Surrogate-model predictions

crystal, functional, remark, work of separation [J/m²]
ZrB₂(112̄0) [P6/mmm]/AuSn(101̄0) [P6₃/mmc] interface, ML-estimated r2SCAN+rVV10, -, 2.43
Nd₂O₂Se(0001) [P3̄m1]/LaNbO₄(110) [C2/c] interface, ML-estimated r2SCAN+rVV10, -, 1.08
TiAl-terminated Ti₃AlN(001) with a K(110) overlayer, ML-estimated r2SCAN+rVV10, "this method has passed no lab check, and failed one on pairs that react", 0.8
CoGe(100) [C2/m]/Tm₂O₂S(0001) [P3̄m1] interface, ML-estimated r2SCAN+rVV10, this method failed a lab check: work of separation, 1.28
MnPd(001) [P4/mmm]/PtP₂(100) [Pa3̄] interface, ML-estimated r2SCAN+rVV10, this method failed a lab check: work of separation, 3.13
Ti₆O(0001) [P3̄1c]/TiTe₂(0001) [P3̄m1] interface, ML-estimated r2SCAN+rVV10, -, 2.13
MgSb₂O₆(100) [P4₂/mnm]/Ca₄P₂O(001) [I4/mmm] interface, ML-estimated r2SCAN+rVV10, -, 1.38
Mo(110) on PdCoO2(01−12) (delafossite structure), ML-estimated r2SCAN+rVV10, "this method has passed no lab check, and failed one on pairs that react", 3.61